- Hf3MoS5 [No. 193]: ML-r²SCAN magnetisation 0.019 T
- RhPd2Cu [I4/mmm]: ML-r²SCAN magnetisation 0.338 T
- Y9Ta8Mn3Co16 [P-43m]: ML-r²SCAN magnetisation 0.216 T
- Cs3YCr2V8Si14O46 [P1]: ML-r²SCAN+U+rVV10 magnetisation 0.088 T
- CsV5S10 [No. 8]: ML-r²SCAN magnetisation 0.131 T
- BaCuHg2F8 [P-1]: ML-r²SCAN magnetisation 0.069 T
- AlMo16O44 [No. 148]: ML-r²SCAN magnetisation 0.017 T
- KEuZnO3 [No. 63]: ML-r²SCAN magnetisation 0.741 T